Estimates from a network trained on simulations for materials that may not exist

crystal; space group; theory; predicted dE_g^dir/d ln V [eV]
monoclinic VZn₂CdS₅; No. 12; ML-DFT (r2SCAN); 0.37
orthorhombic BaAs₄Te₂; No. 62; ML-r2SCAN+rVV10; 1.84